Neural-network predictions for known or invented materials

- HfCr3C4 (210) in No. 221: ML-RPBE Ead of H using RPBE -0.46 eV
- Ta35Ti5Au8 (40-1) in No. 12: ML-r2SCAN+rVV10 specific surface energy 2.87 J m-2
- ZrNi on F-terminated diamond(111): ML-r2SCAN with HSE06 band edges (remark: this method failed a lab check) Schottky barrier Φn 0.52 eV
- Ba3Mn21P16 in Cm: ML-r2SCAN average linear thermal expansion coefficient at room temperature 14.2 ×10⁻⁶ K⁻¹
- Au12HgSn6 in No. 148: ML-r2SCAN predicted E_gap 0.00 eV
- K2Hf2O5 in Imm2: ML-r2SCAN0 total (electronic + ionic) dielectric constant 13.8
- ZnMn4O5 in No. 186: ML-HSE06, on the structure from r2SCAN+U high-frequency dielectric constant 4.00
- MoSe2 monolayer supported on AuIn2(111): ML-r2SCAN+rVV10 ideal work of separation (unrelaxed) 0.44 J m-2
- Li3Sb3TeO12 in No. 1: ML-r2SCAN total (electronic + ionic) dielectric constant 12.4
- Pd5PtBi2 in No. 55: ML-r2SCAN plasma energy 3.40 eV
- a-SiO2/a-HfO2 interface with Ta–Y oxide interlayer (cation ratio 75:25): ML-r2SCAN (remark: a learned potential made the glass; this method failed a lab check; the HfO2 is largely crystalline) Vth change -0.167 V
- Ta(110) on a corundum-type In2O3(0001) substrate: ML-r2SCAN+rVV10 (remark: this method failed a lab check) ideal work of separation (W_sep) 2.83 J m-2
- Ga0.375Al0.625As/In0.125Ga0.875As0.6875P0.3125 heterostructure grown on GaAs(001): ML-HSE06 + spin-orbit coupling (remark: this method failed a lab check) conduction band offset ΔEc (positive if lower in Al0.625Ga0.375As) -0.27 eV
- Al(100) [Fm-3m] contact to ScAlCO(01-12) [R-3m]: ML-r2SCAN+rVV10 with HSE06 band edges (remark: this method failed a lab check) Schottky barrier Φn 0.51 eV
- P63/mmc BN(0001) on I-43d Bi4Si3O12(100), fit 2: ML-r2SCAN+rVV10 (remark: this method failed a lab check) separation work 0.26 J m-2
- amorphous Hf74Co15Ba11 oxynitride with 35% N: ML-r2SCAN+rVV10 (remark: a learned potential made the glass) elastic modulus 128 GPa